Estimates, from a fitted model

Columns: ML-estimated heat conductivity [W/(m K)]; ML-estimated formation energy [eV/atom]
Cs$_2$DyBr$_5$ is 0.470 -2.20
Mg$_{0.005}$Mn$_{0.97}$Ni$_{0.0004}$Co$_{0.0196}$CO$_3$ is 4.21 -1.84
Nd$_2$Ge$_2$O$_7$ is 2.21 -2.90
BaGa2SiGe3Se12 is 0.61 -0.73
TmP is 9.8 -1.74
Li1.8K0.2Eu1.45Ta3O10 is 2.31 -3.10
Al$_{0.27}$B$_{0.73}$N is 40.7 -1.33
EuBr$_3$ is 1.14 -2.03
Ca$_{0.99}$Mg$_{0.01}$CO$_3$ is 2.31 -2.53
Hg$_{0.95}$Zn$_{0.05}$Te is 1.18 -0.17
B$_{0.3}$Ga$_{0.7}$N is 20.2 -0.80
CdGeP$_4$Pr$_2$ is 2.22 -0.90
La0.95Nd0.05Cu0.4Te2 is 0.87 -1.38
LaPt$_{0.141}$N$_{0.799}$ is 6.7 -1.47
K$_8$SiS$_6$ [#33] is 0.90 -1.36
EuNi$_2$SnSe$_4$ is 1.03 -0.82
IrKMg is 14.6 -0.02
CaMnI$_3$Br is 0.91 -1.42
Ca$_{2.958}$Mg$_{0.003}$In$_{0.099}$Al$_{1.94}$Si$_{2.6}$Ge$_{0.4}$O$_{12}$ is 5.0 -3.35
Er$_2$Yb$_2$Dy$_2$Si$_6$O$_{21}$ is 3.93 -3.54
InNiHfRu is 26.1 -0.53
Sr$_{16}$HfSn$_6$Ge$_3$ is 0.63 -0.65
Yb$_2$Cr$_2$Cl$_2$O$_5$ is 4.32 -2.87
AgPrSe$_2$ is 0.91 -1.41
Ba(SbO$_2$)$_2$ is 1.75 -2.04
SrSnAs$_2$ is 1.74 -0.68
Sc0.2B0.8N is 13.6 -1.38
BaO$_{11}$Ta$_4$ is 2.48 -3.21
LaAgSeO is 1.76 -2.19
KZnP3O9 is 1.70 -2.42
Ba$_{0.82}$Sr$_{0.18}$SnO$_3$ is 4.74 -2.59
Ga$_{0.8}$In$_{0.2}$F$_3$ is 5.6 -2.96